Estimates, from a fitted model

Ca3Fe2O5I2 is known to have a room-temperature ML-estimated band gap of 1.9 eV.
Q: What is the ML-estimated band gap of MoP0.44I1.56PbO8?
A: 3.83 eV.